Estimates for ideal, clean interfaces

According to estimated r²SCAN+rVV10, Zr2Ni(110)/TaB(001) has a work per unit area to separate the interface into two free surfaces of 4.7 J m-2.
According to estimated r²SCAN+rVV10, ScRh3(100)/hexagonal GaN(10-10) (remark: this method failed a lab check: work of separation) has a work per unit area to separate the interface into two free surfaces of 2.8 J m-2.
According to estimated r²SCAN+rVV10, Pt2Si3(10-10)/monoclinic HfO2(111) (remark: this method failed a lab check: work of separation) has a work per unit area to separate the interface into two free surfaces of 1.1 J m-2.
According to estimated r²SCAN+rVV10, Co2MnSi(110)/NaI(110) (remark: this method failed a lab check: work of separation) has a work per unit area to separate the interface into two free surfaces of 0.6 J m-2.
At the estimated r²SCAN+rVV10 level, Fm-3m Al(111) on R3c Ag3AsSe3(11-20) (remark: this method failed a lab check: work of separation) shows a work per unit area to separate the interface into two free surfaces of 1.2 J m-2.
According to estimated r²SCAN+rVV10, Sb2Te(0001)/RbLuSe2(0001) (remark: this method failed a lab check: work of separation) has a work per unit area to separate the interface into two free surfaces of 0.3 J m-2.
According to estimated r²SCAN+rVV10, BaMoO3(110)/TiW(111) [bcc (111)] has a work per unit area to separate the interface into two free surfaces of 3.3 J m-2.
At the estimated r²SCAN+rVV10 level, BaAg5(11-21)/Ni2Ge(100) shows a work per unit area to separate the interface into two free surfaces of 2 J m-2.
According to estimated r²SCAN+rVV10, LaH2(110)/LaGaO3(001) (remark: this method failed a lab check: work of separation) has a work per unit area to separate the interface into two free surfaces of 1.4 J m-2.
According to estimated r²SCAN+rVV10, Zr2InN(0001)/PrCd(111) has a work per unit area to separate the interface into two free surfaces of 2.4 J m-2.
According to estimated r²SCAN+rVV10, LaMg2(110)/Cu2ZnGeSe4(101) (remark: this method failed a lab check: work of separation) has a work per unit area to separate the interface into two free surfaces of 2.4 J m-2.
At the estimated r²SCAN+rVV10 level, P63/mmc MoS2(0001) on Pmc21 AlInN2(110) [wurtzite (10-10)] shows a work per unit area to separate the interface into two free surfaces of 0.6 J m-2.